Estimated by a model fitted to DFT

crystal  space group  system  theory  remark  result
beta-Ga₂O₃  -  nearest-neighbor Zr_Ga–W_Ga pair  ML-HSE06  shallow levels aren't counted  trap depth E_c − E_t (+3/+2) 2.14 eV
2H-WS2  P63/mmc  Be on W's site next to Si on S's site  ML-estimated HSE06  -  binding energy of the complex ((Be_W-Si_S) (q = -2) formed from Be_W (q = -2) + Si_S (q = 0), positive means attraction) 0.56 eV
low quartz (SiO₂)  -  nearest-neighbor Y_Si–Ga_O pair  ML-estimated HSE06  shallow levels aren't counted  trap level E_t − E_v (+4/+3) 0.86 eV
zinc-blende GaP  F-43m  vacancy of Ga next to a vacancy of Ga  ML-predicted HSE06  shallow levels aren't counted  trap level E_t − E_v (-5/-6) 2.22 eV
sinoite (Si₂N₂O)  -  nearest-neighbor S_O–As_O pair  ML-estimated HSE06  -  binding energy of the complex ((As_O-S_O) (q = +1) formed from As_O (q = +1) + S_O (q = 0), positive means attraction) 0.7 eV
Ge  -  Mn–vacancy pair moving on the Ge sublattice, q=-1  ML-estimated r2SCAN  -  migration barrier 0.99 eV
GeO₂  P4₂/mnm  Ga–vacancy pair moving on the Ge sublattice, rutile, q=-5  ML-estimated r2SCAN  -  migration barrier 2.53 eV
diamond (C)  -  nearest-neighbor F_C–Be_C pair  ML-estimated HSE06  -  binding energy of the complex (neutral pair from neutral constituents, positive means attraction) 7.39 eV